Estimated by a model fitted to DFT

We ran ML-predicted r²SCAN+rVV10 on Cmcm NbB(010) on P6/mmm HfB2(10-11) and found that its work of separation is 4.22 J/m².
We ran ML-predicted r²SCAN+rVV10 on rhombohedral RbTbSe$_2$ (10$\bar{1}$4) covered by cubic HoTl (110) (remark: this method failed a lab check: work of separation) and found that its work of separation is 0.84 J/m².
We ran ML-predicted r²SCAN+rVV10 on TiAl(101) on LiYF4(112) (scheelite structure) (remark: this method failed a lab check: a work of adhesion's change between two substrates) and found that its work of separation is 0.65 J/m².
We ran ML-predicted r²SCAN+rVV10 on cubic ScPtSb (110) covered by cubic LaMg (110) (remark: this method failed a lab check: work of separation) and found that its work of separation is 2.06 J/m².
We ran ML-predicted r²SCAN+rVV10 on tetragonal niobium tetratelluride (100) covered by trigonal palladium ditelluride (0001) and found that its work of separation is 0.39 J/m².
We ran ML-predicted r²SCAN+rVV10 on monoclinic molybdenum dioxide (010) covered by cubic diiridium phosphide (100) and found that its work of separation is 2.39 J/m².
We ran ML-predicted r²SCAN+rVV10 on trigonal CaZn$_2$P$_2$ (10$\bar{1}$1) covered by orthorhombic Pd$_2$B (101) (remark: this method failed a lab check: work of separation) and found that its work of separation is 1.53 J/m².
We ran ML-predicted r²SCAN+rVV10 on Im-3m Cr(100) on P63/mmc AgCoO2(0001) (remark: this method failed a lab check: work of separation) and found that its work of separation is 2.17 J/m².
When monoclinic tricalcium tungstate (10$\bar{1}$) covered by orthorhombic calcium zirconate (001) is calculated with ML-predicted r²SCAN+rVV10, the work of separation is 2.41 J/m².
We ran ML-predicted r²SCAN+rVV10 on P42/nmc Nb4O5(100) on F-43m Li2AgSb(110) (remark: this method failed a lab check: work of separation) and found that its work of separation is 2.04 J/m².
When monoclinic Gd$_3$BiO$_3$ (100) covered by hexagonal molybdenum phosphide (0001) is calculated with ML-predicted r²SCAN+rVV10 (remark: this method failed a lab check: work of separation), the work of separation is 2.88 J/m².
When cubic lithium chloride (100) covered by hexagonal niobium digermanide (0001) is calculated with ML-predicted r²SCAN+rVV10 (remark: this method failed a lab check: work of separation), the work of separation is 0.57 J/m².